Machine-learning estimates, not calculations

Formula	Symmetry	System	Functional	Remark	Result
4H-SiC	-	complex of Bi at a site normally held by Si and an interstitial Fe atom at nearest-neighbour separation	ML-estimated HSE06	shallow levels aren't counted	(0/-1) level measured from the valence band maximum 2.5 eV
LiTaO3	R3c	migration of interstitial Sb, rhombohedral, charge +3	ML-predicted r2SCAN	-	migration barrier 2.02 eV
monoclinic HfO2	P21/c	nearest-neighbor pair of an extra, interstitial beryllium atom and tungsten at a hafnium site	ML-predicted HSE06	-	energy lowering upon pairing, W_Hf(0) + Be_i(+1) → W_Hf–Be_i(+1) 0.87 eV
wurtzite AlN	-	one S atom in place of a host N atom paired with Cr at an interstitial site at nearest-neighbour distance	ML-predicted HSE06	shallow levels aren't counted	depth of the +4/+3 level below the CBM 5.47 eV
monoclinic ZrO2	P21/c	Si_O-Ti_Zr complex	ML-HSE06	shallow levels aren't counted	E(+2/0) − E_VBM 3.11 eV
ZnSe	F-43m	Ru in interstitial configuration in charge state +1, zinc-blende	ML-predicted HSE06	-	long-range migration barrier 0.72 eV
zinc-blende InP	-	vacancy-assisted W on In sites (with V_In), q = 0	ML-estimated r2SCAN	-	kinetic barrier to long-range diffusion 2.26 eV
C	Fd-3m	B_C-Sr_C pair	surrogate HSE06	-	binding energy in the neutral charge state 3.61 eV
zircon, ZrSiO4	-	vacancy on the Si site beside a Ta_Si substitution	surrogate HSE06	shallow levels aren't counted	(-3/-4) level measured from the valence band maximum 6.45 eV
hexagonal La2O3	P-3m1	C on the O sublattice immediately neighbouring Te substituting for O	ML-estimated HSE06	shallow levels aren't counted	transition level above valence band (+8/+6) 0.88 eV
wurtzite GaN	-	In_Ga-Zr_Ga pair	surrogate HSE06	-	complex binding energy for total charge +1 0.02 eV
TiO2	-	Co(i) carrying total charge +1, rutile	estimated r2SCAN	-	kinetic barrier to long-range diffusion 0.89 eV
bixbyite Sc2O3	-	Br on the O site paired with a O vacancy carrying total charge +3	ML-r2SCAN	-	energy barrier for diffusion (excluding formation) 2.07 eV
diamond cubic Si	#227	vanadium interstitial neighboring a cobalt interstitial	ML-predicted HSE06	shallow levels aren't counted	(2+/+) level's depth below the conduction band minimum 0.69 eV
hexagonal BN	-	nearest-neighbor pair of a Ni atom at an interstitial site and a N_B substitution	surrogate HSE06	shallow levels aren't counted	transition level above valence band (-1/-2) 5.35 eV
SiGe, ordered as zinc blende (the real alloy is random)	-	Cu_Ge-Cu_i pair	ML-estimated HSE06	-	defect-pair binding energy for Cu_Ge(-3) + Cu_i(+1) → Cu_Ge–Cu_i(-2) 1.45 eV